Machine-learning estimates, not calculations

formula  method  work of separation [J/m²]
TaN(10-11) [P-6m2] deposited on PdGa(110)  ML-predicted r2SCAN+rVV10  3.33